Calculated results with some random noise added

{"formula": "θ-Al2O3", "case": "H interstitial in the first coordination shell of a vacancy on the Al sublattice", "xc": "approximate HSE06", "stabilization energy of the pair in v_Al(-1) + H_i(+1) → v_Al–H_i(0) [eV]": 2.19}
{"formula": "zinc-blende CdTe", "case": "H_i defect immediately neighbouring Cl substituting for Te", "xc": "approximate HSE06", "binding energy (positive if they attract) (Fermi level at the conduction band's bottom) [eV]": 1.09}
{"formula": "monoclinic ZrO2", "case": "first-neighbour pair formed by the Ti_Zr substitutional defect and one N atom in place of a host O atom", "xc": "approximate HSE06", "energy lowering upon pairing, N_O(-1) + Ti_Zr(0) → N_O–Ti_Zr(-1) [eV]": -0.3}
{"formula": "4H-SiC", "case": "nearest-neighbor pair of a S_C substitution and B in place of one Si atom", "xc": "approximate HSE06", "Fermi-level-dependent binding energy at the valence band's top [eV]": 1.83}
{"formula": "rock-salt MgO", "case": "Ga on Mg's site next to N on O's site", "xc": "approximate HSE06", "binding energy (positive if they attract) (Ga_Mg(+1) + N_O(+1) → Ga_Mg–N_O(+2)) [eV]": -0.18}
{"formula": "β-Si3N4", "case": "1NN complex of a single Hf atom replacing Si with C occupying one N site", "xc": "approximate HSE06", "neutral binding energy [eV]": -0.72}
{"formula": "zinc-blende AlAs", "sg": "F-43m", "case": "vacant Al site next to a vacant As site", "xc": "approximate HSE06", "remark": "v_Al(+1) can rearrange into a lower defect; v_Al can rearrange into a lower defect", "binding energy with the Fermi level at the valence band's top [eV]": 1.25}
{"formula": "wurtzite GaN", "case": "Ca_Ga-F_i complex", "xc": "approximate HSE06", "remark": "Ca_Ga–F_i(0) can rearrange into a lower defect; Ca_Ga–F_i can rearrange into a lower defect; F_i can rearrange into a lower defect", "binding energy for Ca_Ga(-1) + F_i(+1) → Ca_Ga–F_i(0) [eV]": 0.86}
{"formula": "monoclinic HfO2", "sg": "P21/c", "case": "sulfur at an oxygen site beside an aluminum atom occupying a hafnium site", "xc": "approximate HSE06", "remark": "Al_Hf–S_O(+7) has rearranged away from the named sites; the host may rearrange around Al_Hf–S_O(+7); Al_Hf–S_O(+7) may not be converged; the host may rearrange around Al_Hf(+1); the host may rearrange around S_O(+6); S_O(+6) may not be converged; a level of Al_Hf–S_O may be missing", "binding energy of the +7 complex [eV]": 3.54}
{"formula": "SiGe, ordered as zinc blende (the real alloy is random)", "case": "vacancy of Si next to interstitial F", "xc": "approximate HSE06", "remark": "v_Si–F_i(+1) can rearrange into a lower defect; F_i(+1) can rearrange into a lower defect; F_i can rearrange into a lower defect", "Fermi-level-dependent binding energy at the valence band's top [eV]": 1.27}
{"formula": "β-Ga2O3", "sg": "C2/m", "case": "Be occupying one Ga site directly beside a single Li interstitial", "xc": "approximate HSE06", "binding energy of the pair in charge state 0 [eV]": 1.05}
{"formula": "tetragonal rutile SnO2", "case": "nearest-neighbour pair of In substituting for Sn and F at a site normally held by O", "xc": "approximate HSE06", "binding energy, neutral complex from neutral partners [eV]": 2.75}
{"formula": "α-quartz SiO2", "case": "Al on Si's site next to interstitial Na", "xc": "approximate HSE06", "remark": "the host may rearrange around Al_Si–Na_i(-2); some electrons of Al_Si–Na_i(-2) may be the host's own; the host may rearrange around Na_i(-1)", "pair binding energy for a Fermi level at the conduction band's bottom [eV]": -0.16}
{"formula": "bixbyite Sc2O3", "case": "1NN complex of N occupying one O site with substitutional Si on the Sc site", "xc": "approximate HSE06", "binding energy (positive if they attract) (N_O(+1) + Si_Sc(+1) → N_O–Si_Sc(+2)) [eV]": 0.73}
{"formula": "sinoite (Si2N2O)", "case": "complex of substitutional aluminum on the silicon sublattice and a missing nitrogen atom", "xc": "approximate HSE06", "remark": "Al_Si–v_N(+2) can rearrange into a lower defect; Al_Si–v_N can rearrange into a lower defect; v_N(+3) can rearrange into a lower defect; v_N can rearrange into a lower defect", "complex binding energy, Al_Si(-1) + v_N(+3) → Al_Si–v_N(+2) [eV]": 3.23}
{"formula": "quartz-type GeO2", "case": "N on O's site next to N on O's site", "xc": "approximate HSE06", "remark": "the host may rearrange around N_O–N_O(+2); the host may rearrange around N_O(+2)", "binding energy (positive if they attract) (Fermi level at the host's own trapped hole's level) [eV]": 0.96}
{"formula": "litharge-type SnO", "case": "In_Sn-K_Sn complex", "xc": "approximate HSE06", "binding energy of the -2 complex [eV]": 0.08}
{"formula": "α-Ge", "case": "Si on the Ge sublattice and S at a site normally held by Ge on neighbouring sites", "xc": "approximate HSE06", "complex binding energy for total charge +1 [eV]": 0.26}
{"formula": "h-BN", "sg": "P63/mmc", "case": "complex of B at a site normally held by N and substitutional Si on the B site at nearest-neighbour separation", "xc": "approximate HSE06", "E_B (neutral) [eV]": 1.53}
{"formula": "rhombohedral LaAlO3", "case": "nearest-neighbor pair of a lanthanum vacancy and substitutional strontium on the lanthanum sublattice", "xc": "approximate HSE06", "binding energy with the Fermi level at mid-gap [eV]": -0.56}
{"formula": "diamond cubic Si", "case": "complex of a Ga atom occupying a Si site and interstitial F", "xc": "approximate HSE06", "binding energy (positive if they attract) (Fermi level at the conduction band's bottom) [eV]": 0.41}
{"formula": "2H-MoS2", "sg": "P63/mmc", "case": "nearest-neighbor pair of an oxygen atom occupying a sulfur site and a chlorine atom occupying a sulfur site", "xc": "approximate HSE06", "binding energy (positive if they attract) (Fermi level at the valence band's top) [eV]": 0.04}
{"formula": "HfSiO4", "sg": "I41/amd", "case": "N on O's site next to N on O's site", "xc": "approximate HSE06", "energy released by the reaction N_O(-1) + N_O(-1) → N_O–N_O(-2) [eV]": -0.08}
{"formula": "wurtzite AlN", "case": "Be_Al-Si_Al complex", "xc": "approximate HSE06", "binding energy (Fermi level at the valence band's top) [eV]": -0.12}
{"formula": "InGaZnO4", "sg": "P2/m", "case": "Ga on Zn's site next to interstitial H, an ordered alloy", "xc": "approximate HSE06", "E_B (neutral) [eV]": -0.77}